Estimates, from a fitted model

Table. ML-estimated band gap [eV].
Al7Se3Te7 | 2.34
Sr3V1.96Cr0.04O8.1 | 3.33
Cu2.1Zn0.918Mg0.102Ge0.77Si0.2Se4 | 1.50
CaZnSn2As4 | 0.76
Cd0.8Ni0.2S | 1.88
AsSb0.135O0.015 | 0.86
Rb0.92K0.08Br | 6.90
Na3FeC6O6 | 3.10
Mg0.9Cu0.1Br2 | 3.36
RbHoTe2 | 2.38
Na4WO5 | 3.84
Ge16H8Br2Cl2O2 | 2.13
hexagonal MoRe0.01Se1.99 [P6_3/mmc] | 1.42
Sr0.9Ca0.1SiN2 | 4.27
EuZnGeSe4 | 2.15
Mg0.89Zn0.11O | 6.70
RbNa2(PO3)3 | 7.02
Ga0.6Mo5.4S8Tl | 0.82
Ag4TeO | 0.52
CsBaSbSe3 | 1.91
AgSiO6 | 2.13
BaCuTeS | 0.85
VNO | 1.30
Hf0.5Y2Ti1.5Se2O5 | 1.19
Cs0.425K0.075GePb1.75Se4 | 1.39
Y3WO6Cl3 | 3.67
LiCo(WO4)2 | 2.44
InFe3Au3Se13 | 0.69
K0.95Rb0.05LiPrTaO5 | 4.69
MoS0.3Se1.7 | 1.61
triclinic scandium thiophosphate [P-1] | 2.47
BaFeTaO5 | 2.40